# Learned estimates of DFT results for known or invented materials

When zinc telluride (110) contacted by ytterbium is calculated with ML-r2SCAN, the interface energy per unit area is -3.3 J/m2.
We ran ML-r2SCAN on H-terminated diamond(111) contacted by ZrPt$_3$ and found that its interface energy per unit area is 0.8 J/m2.
We ran ML-r2SCAN on 6H-SiC(000$\bar{1}$) contacted by scandium trialuminide and found that its interface energy per unit area is 1.6 J/m2.
We ran ML-r2SCAN on Ga$_2$AsP(001) contacted by ScNi and found that its interface energy per unit area is -0.7 J/m2.
We ran ML-r2SCAN on Y2In on GaN(10-10) and found that its interface energy per unit area is -0.9 J/m2.
When Ga$_2$AsP(110) contacted by TaPt$_3$ is calculated with ML-r2SCAN, the interface energy per unit area is 0.9 J/m2.
When AuCu on AlGaN2(0001) is calculated with ML-r2SCAN, the interface energy per unit area is 1.4 J/m2.
When aluminum antimonide (110) contacted by Mo$_3$Ga is calculated with ML-r2SCAN, the interface energy per unit area is 1.4 J/m2.
We ran ML-r2SCAN on HfSi on AlN(0001) and found that its interface energy per unit area is 2.3 J/m2.
We ran ML-r2SCAN on Yb on Ge(110) and found that its interface energy per unit area is -1.9 J/m2.
When HfSi2 on GaP(001) is calculated with ML-r2SCAN, the interface energy per unit area is 0.2 J/m2.
When InGaP$_2$(001) contacted by beryllium is calculated with ML-r2SCAN, the interface energy per unit area is 1.4 J/m2.